A fitted model's guesses (not calculations)

compound; space group; case; theory; remark; result
tetragonal tin (Sn); I4_1/amd, no. 141; isolated Ag solute atom; ML-r2SCAN; -; impurity solution energy relative to its pure element 0.42 eV
a-Y-Si-Zr-O (cation ratio Y:Si:Zr = 49:40:11); -; -; ML-r2SCAN+rVV10; a learned potential made the glass; elastic modulus 101 GPa
hexagonal MgBe8C3N2; P6_3/m, no. 176; -; ML-r2SCAN; -; compression modulus 194 GPa
Sn4As3 contact to InGaP2(001); -; -; ML-r2SCAN with HSE06 band edges; this method failed a lab check; electron Schottky barrier 0.86 eV
cubic Rb2Sn2O3; I2_13, no. 199; (100) slab; ML-r2SCAN; -; ionization potential 3.00 eV
Cs6V2CrAs4O20; Fmm2; -; ML-HSE06; -; predicted electronic band gap 3.37 eV
orthorhombic Ba2ZnNiO5; Pmc2_1, no. 26; neutral point defect Va_O, O-rich; ML-r2SCAN+U; -; formation energy E_f 0.67 eV
rhombohedral CaYPS; R3m, no. 160; -; an ML model of an optimally tuned hybrid with spin-orbit coupling; -; predicted electronic band gap 1.40 eV